{"compound": "Cr2Tb3Na5S10", "space_group": "P-1, triclinic", "method": "ML-HSE", "n": 2.3}
{"compound": "Y13Bi3O24", "space_group": "C2, monoclinic", "method": "ML-HSE", "n": 2.0}
{"compound": "elpasolite YKCs2F6", "method": "ML-r²SCAN", "n": 1.45}
{"compound": "magnesium orthotellurate (Mg3TeO6)", "space_group": "R3, rhombohedral", "method": "ML-HSE06, of the electrons alone, at long wavelengths", "n": 1.8}
{"compound": "La6ZnGe2S14", "space_group": "P3", "method": "ML-r²SCAN", "n": 2.6}
{"compound": "AlAuTl2F6", "space_group": "C2/m, monoclinic", "method": "ML-r²SCAN", "n": 1.8}
{"compound": "GaTlSr2O5", "space_group": "Cc, monoclinic", "method": "ML-HSE", "n": 2.0}
{"compound": "Li2Ni3O6", "space_group": "C2/m", "method": "ML-HSE", "n": 2.5}